Sr2Pd6GeS in #12; ML-DFT (r2SCAN); interband imaginary permittivity ε″ at 3 eV 10.0
SrCa3Co4F20 in #4; ML-r²SCAN+U; estimated minimum vertical gap between the valence and conduction bands 2.54 eV
PrY5Zn3In3 in #12; ML-DFT (r2SCAN); interband imaginary permittivity ε″ at 0.5 eV 46
Rb2Be3Se4 in #13; ML-r²SCAN shifted to the HSE06 gap; optical birefringence (λ → ∞) 0.053